Predictions of a model fitted to DFT for known or invented materials (not simulated directly):

1. RaSnAs2 [I4/mcm], neutral Sn vacancy, Sn-rich: ML-r²SCAN change of net moment 0.01 μB
2. La4Y4Mg3Ag3 [I4/mmm]: ML-r²SCAN predicted band gap with spin-orbit coupling 0.00 eV
3. Ba2MgIr3Sb4 [P-4m2]: ML-r²SCAN interband ε2 (5 eV) 8.32
4. Rb7PbBi2B15O30 [R32]: ML-r²SCAN volume 15.4 Å³/atom
5. NaCuPS4 [P-1]: ML-r²SCAN hydrostatic bulk modulus 16 GPa
6. ZnIn2Ga2 [P4/mbm]: ML-r²SCAN mean interband ε2 from 800 to 2500 nm 89.5
7. interface of InAs with In0.4375Al0.5625As0.9375Sb0.0625 on a (001) InP substrate: ML-HSE06 + SOC predicted first layer's gap 0.323 eV
8. NiTa6S8 [P-3]: ML-r2SCAN+rVV10 magnetic moment 0.001 μB/atom